Approximate values: calculated results with some random noise added.

According to approximate r2SCAN+rVV10 with HSE06 band edges, the barrier height Φ$_{Bn}$ for W (110) in contact with B$_2$O$_3$ (01−11) (trigonal boria structure) equals 3.2 eV.
The energy to transfer the dopant from the InP interior to the interface for the In$_{0.5}$Ga$_{0.5}$As/InP(001) heterojunction with an interfacial F interstitial (1.43×10¹⁴ cm⁻²), according to approximate r2SCAN, is -0.19 eV.
Note that the approximate r2SCAN upper bound for the barrier height of long-range 3-D migration for Sn$_{\mathrm{i}}$ diffusion in β-Ga$_2$O$_3$ (C2/m, #12, 4+ charge state) (remark: r2SCAN's barrier changed by +0.36 eV from the smaller supercell to the larger, so it may not be converged in the cell's size; In r2SCAN a form with the displaced host atom further from the guest, or the host further rearranged, lies up to 0.5 eV below the lowest compact form) is 2.26 eV.
Approximate r2SCAN+rVV10 with HSE06 band edges predicts the valence band discontinuity ΔE$_v$ (positive if higher in PtS$_2$) for PtSeS on PtS2 (remark: this method failed a lab check: barrier for holes) to be 0.02 eV.
Approximate r2SCAN with HSE06 band edges puts the barrier height Φ$_{Bn}$ for the interface between YRh$_5$ and 6H-SiC (000-1) (remark: this method failed its lab check) at about 0.3 eV.
In approximate r2SCAN, the energy to transfer the dopant from the In$_{0.5}$Al$_{0.5}$P interior to the interface associated with Mg in place of Al, Ga or In at the interface of In0.5Al0.5P on In0.5Ga0.5P(001) (0.78×10¹⁴ per cm²) is -0.1 eV.
The short answer is that the approximate HSE06 charge-state transition level (2+/0) referenced to the VBM for a nearest-neighbor Si$_{\mathrm{i}}$–Sn$_{\mathrm{Si}}$ pair in Si is about 0.34 eV.
Based on approximate HSE06, the energy to transfer the dopant from the GaAs interior to the interface for beryllium sitting on aluminum or gallium sites where the Al$_{0.5}$Ga$_{0.5}$As layer meets the underlying GaAs(001) (1.56×10¹⁴ cm⁻²) is estimated at about 0.09 eV.
The table lists the approximate r2SCAN work of separation W$_{sep}$ without relaxation for the interface between Y$_3$Zr and a-ZrO$_2$ (remark: a learned potential made the glass) as 5.26 J/m².
We consider C on O's site next to Mg on Hf's site in HfO2 (Pca21) (remark: C_O–Mg_Hf(-2) has rearranged away from the named sites; the host may rearrange around C_O–Mg_Hf(-2)), for which the approximate r2SCAN binding energy E$_b$ ((C$_{\mathrm{O}}$-Mg$_{\mathrm{Hf}}$)′′ formed from C$_{\mathrm{O}}^{×}$ + Mg$_{\mathrm{Hf}}$′′, > 0 is attractive) is about 0.4 eV.
Question: For the AlN/GaN(0001) heterojunction with an interfacial H interstitial (2.85×10¹⁴ cm⁻²), what is the energy of an interstitial in bulk GaN relative to the main interface site in approximate r2SCAN? Answer: 0.02 eV.
The approximate HSE06 value of the charge-state transition level (2+/+) referenced to the VBM for a nearest-neighbor Si$_{\mathrm{Zr}}$–La$_{\mathrm{Zr}}$ pair in baddeleyite (ZrO$_2$) (remark: the host may rearrange around La_Zr–Si_Zr(+1); the host may rearrange around La_Zr–Si_Zr(+2)) is -0.3 eV.
Within the approximate r2SCAN approximation, the E(d = 3.53 Å) − E(nearest pair) for q = 0 (lowest found) for a nearest-neighbor F$_{\mathrm{O}}$–Al$_{\mathrm{Si}}$ pair in α-quartz SiO$_2$ takes the value 1.39 eV.
Approximate r2SCAN migration barrier for 3D diffusion for S migration by the interstitial mechanism in MgO (Fm-3m, rock-salt, charge 0): about 1.4 eV.
For a nearest-neighbor Si$_{\mathrm{Ga}}$–Si$_{\mathrm{Ga}}$ pair in GaN, the binding energy E$_b$ (neutral pair from neutral constituents, > 0 is attractive) expected from approximate HSE06 is -0.78 eV.
We report the approximate r2SCAN+rVV10 interface separation energy for an AlAs (110) (F-43m)/Li$_2$AgSb (110) (F-43m) stack as 0.62 J/m².
Here the charge-state transition level (+/0) referenced to the VBM for a nearest-neighbor Hf$_{\mathrm{Al}}$–Ca$_{\mathrm{Al}}$ pair in AlN is given by approximate PBE0 as 0.83 eV.
